Compound, Symmetry, System, Method, Remark, Result
Zr₂TiO₆, Fddd, "Nb atom occupying a Zr lattice site (NbZr), growth conditions giving the lowest defect formation energy", ML-r2SCAN with HSE06 band edges, further charges may be stable, defect formation enthalpy with the Fermi energy at midgap -0.52 eV
Cu₂MgSiTe₃S, Cm, "Li atom occupying a Mg lattice site (LiMg), growth conditions giving the lowest defect formation energy", ML-r2SCAN+rVV10 with HSE06 band edges, further charges may be stable, defect formation enthalpy with the Fermi energy at midgap -0.31 eV
yttrium pyrogermanate, Fd3̄m, H interstitial (Hᵢ), "an ML model of the study of a defect (r2SCAN, against HSE06's band edges)", further charges may be stable, ΔH_f of the defect at E_F = E_VBM + E_g/2 in its most favorable growth limit 0.95 eV
Cu₂MnSiTe₃S, Cm, H interstitial (Hᵢ), "an ML model of the study of a defect (r2SCAN+rVV10, against HSE06's band edges)", further charges may be stable, ΔH_f of the defect at E_F = E_VBM + E_g/2 in its most favorable growth limit 1.38 eV
Be₂GeSnP₄, I4̄, "Ge on the Sn site (GeSn), growth conditions giving the lowest defect formation energy", ML-r2SCAN with HSE06 band edges, further charges may be stable, defect formation enthalpy with the Fermi energy at midgap -0.03 eV
LiGdMg₆Ga₈Al₈O₃₂, P1, "Co atom occupying an Al lattice site (CoAl), growth conditions giving the lowest defect formation energy", ML-r2SCAN with HSE06 band edges, further charges may be stable, defect formation enthalpy with the Fermi energy at midgap 0.55 eV
Li2ZnS2, P42/nmc, "interstitial S, in the growth that favours it most", ML-r2SCAN+rVV10 with HSE06 band edges, further charges may be stable, defect formation enthalpy with the Fermi energy at midgap 1.64 eV
MgAu₂O₄, I4₁/a, "N atom occupying an O lattice site (NO), growth conditions giving the lowest defect formation energy", ML-r2SCAN with HSE06 band edges, further charges may be stable, defect formation enthalpy with the Fermi energy at midgap 3.75 eV
SrIrF₆, P1̄, "H interstitial (Hᵢ), growth conditions giving the lowest defect formation energy", ML-r2SCAN with HSE06 band edges, further charges may be stable, defect formation enthalpy with the Fermi energy at midgap 0.62 eV
V₂Pd₃Se₈, Pbam, "missing Se atom (Va_Se), growth conditions giving the lowest defect formation energy", ML-r2SCAN with HSE06 band edges, further charges may be stable, defect formation enthalpy with the Fermi energy at midgap 1.30 eV
ordered AlAs₀.₅P₀.₅, I4̄2d, "Mg atom occupying an Al lattice site (MgAl), growth conditions giving the lowest defect formation energy", ML-r2SCAN+rVV10 with HSE06 band edges, further charges may be stable, defect formation enthalpy with the Fermi energy at midgap 0.75 eV
Sr₂Ti₃O₈, C2/m, "Y interstitial (Yᵢ), growth conditions giving the lowest defect formation energy", ML-r2SCAN with HSE06 band edges, further charges may be stable, defect formation enthalpy with the Fermi energy at midgap -1.48 eV
InSiSeS, Cc, "interstitial N, in the growth that favours it most", ML-r2SCAN with HSE06 band edges, further charges may be stable, defect formation enthalpy with the Fermi energy at midgap 2.56 eV
Sr₂GaNbO₆, I4/m, "La atom occupying a Sr lattice site (LaSr), growth conditions giving the lowest defect formation energy", ML-r2SCAN with HSE06 band edges, further charges may be stable, defect formation enthalpy with the Fermi energy at midgap -0.92 eV
GaAlO₃, R3̄, Sn atom occupying a Ga lattice site (SnGa), "an ML model of the study of a defect (r2SCAN, against HSE06's band edges, with one trapped carrier's self-interaction removed)", further charges may be stable, ΔH_f of the defect at E_F = E_VBM + E_g/2 in its most favorable growth limit 0.49 eV
Al₂Ge₂O₇, Aea2, Cl atom occupying an O lattice site (ClO), "an ML model of the study of a defect (r2SCAN, against HSE06's band edges, with one trapped carrier's self-interaction removed)", further charges may be stable, ΔH_f of the defect at E_F = E_VBM + E_g/2 in its most favorable growth limit 1.09 eV